# Surrogate-model predictions for real and hypothetical materials (not calculations)

With ML-DFT-r2SCAN, we obtain for monoclinic BaSrY2IrO12 (#14) a d ln μ/d ln V of the magnetic moment μ of 0.2.

Calculations on monoclinic Ba2GaO3 (barium gallium oxide) (#14) with ML-r²SCAN shifted to the HSE06 gap yield a direct absorption onset at α = 1 μm⁻¹ of 3.5 eV.

Calculations on tetragonal intermetallic Sc5Ga4Sn (#123) with ML-DFT-r2SCAN yield an RMS Fermi velocity of 4.5 ×10⁵ m/s.

With ML-DFT-r2SCAN, we obtain for monoclinic SnZnB2O5 (#5) a polaron mass for electrons of 2.5 mₑ.

Calculations on HfAl2O5 (P21/c) with ML-DFT-r2SCAN yield an intensity of the strongest IR band of 877 km/mol.

Calculations on orthorhombic Ti3B4 (titanium boride) (#71) with ML-DFT-r2SCAN (remark: probably metallic, and in good metals electrons carry most of the heat) yield a lower limit of lattice thermal conductivity of 3.0 W/m·K.

Calculations on hexagonal SrYMg24Sc5Ni4 (#191) with ML-DFT-r2SCAN yield a single-crystal elastic constant C11 of 85 GPa.

With ML-DFT-r2SCAN, we obtain for hexagonal intermetallic NdPtSn (#189) a speed of longitudinal sound waves of 4.0 km s⁻¹.